Estimated by a model fitted to DFT

ML-r²SCAN gives interstitial Ag diffusion in β-gallium oxide (C2/m, #12) (q=+2) a migration barrier of 0.29 eV.

surrogate HSE gives As on N's site next to Re on Ga's site in wurtzite GaN (P63mc) a pair binding energy (positive = bound) for (As_N–Re_Ga)× from As_N× + Re_Ga× of 0.59 eV.

ML-HSE gives a defect pair of an In antisite on the O site and an Al-for-In substitution in IGZO (P2/m, #10) (long-range-ordered alloy) a pair binding energy (positive = bound) for neutral defects of 0.81 eV.

surrogate HSE gives interstitial Fe next to interstitial O in HfZrO4 (Pc) (an ordered alloy) (remark: shallow levels aren't counted) a (4+/3+) charge transition level above the VBM of 0.98 eV.

ML-estimated HSE gives a defect pair of an In-for-Si substitution and a C-for-N substitution in beta-silicon nitride a pair binding energy (positive = bound) for (C_N–In_Si)′′ from C_N′ + In_Si′ of -1.06 eV.

surrogate HSE predicts that a defect pair of the K interstitial and a S-for-O substitution in wurtzite zinc oxide (P63mc, #186) has a pair binding energy (positive = bound) for neutral defects of 0.09 eV.

ML-predicted HSE predicts that a defect pair of the K interstitial and a Te-for-As substitution in CuAu-I ordered InGaAs2 (long-range-ordered alloy) has a pair binding energy (positive = bound) for neutral defects of -0.31 eV.

ML-HSE predicts that a defect pair of a Re-for-Hf substitution and a Be-for-Hf substitution in hafnium oxide (Pca21, #29) (remark: shallow levels aren't counted) has a (6−/7−) charge transition level above the VBM of 5.89 eV.